Formula & Functional & Remark & Ideal work of separation [J/m^2] \\
\hline
R-3m NaLuS2(0001) covered by Fm-3m Au(111), lattice match 2 & ML-r2SCAN+rVV10 & this method failed a lab check & 0.49 \\
F-43m InP(111)B covered by P-3m1 Ge2As2Te5(0001), lattice match 2 & ML-r2SCAN+rVV10 & this method failed a lab check & 0.43 \\
Pm-3m LaPd3(100) on Cmc21 Sr2Nb2O7(010) & ML-r2SCAN+rVV10 & this method failed a lab check & 1.32 \\
Pnma TiSi(110) on P42/mnm RuO2(110) & ML-r2SCAN+rVV10 & this method failed a lab check & 3.47 \\
I-4 ZnIn2Se4(100) covered by I4/mmm Ba2HfS4(001) & ML-r2SCAN+rVV10 & this method failed a lab check & 0.29 \\
I4/mcm Co2B(101) on Cmcm HfSi2(001) & ML-r2SCAN+rVV10 & this method failed a lab check & 4.03 \\
C2/m Ga2O3(100) covered by P6_3/mmc Ru2B3(10-10) & ML-r2SCAN+rVV10 & this method failed a lab check & 1.35 \\
Pnnm RuAs2(010) on Cmcm Gd3NbO7(100) & ML-r2SCAN+rVV10 & this method failed a lab check & 1.02 \\
Pm-3n Nb3Pt(100) covered by P6_3/mmc Ti2AlN(0001) & ML-r2SCAN+rVV10 & this method failed a lab check & 4.85 \\
Pm-3m YAg(100) on F-43m GaAs(100) & ML-r2SCAN+rVV10 & this method failed a lab check & 2.99 \\
Pm-3m UO3(110) covered by F-43m InP(110), lattice match 2 & ML-r2SCAN+rVV10 & this method failed a lab check & 1.02 \\
Fm-3m BaO(100) covered by P-4m2 AlInAs2(100) [zincblende (110)] & ML-r2SCAN+rVV10 & this method failed a lab check & 0.77 \\